Neural-network predictions for possibly hypothetical materials (not calculations).

According to ML-DFT-r2SCAN, Nb$_{0.82}$La$_{0.09}$Si$_{0.09}$O$_{2.36}$ glass (remark: a learned potential made the glass) has a static relative permittivity of 21.0.
According to ML-r²SCAN+rVV10, Te$_{0.46}$In$_{0.32}$Ga$_{0.22}$O$_{1.73}$ glass (remark: a learned potential made the glass) has an energy of formation from the elements of -1.55 eV per atom.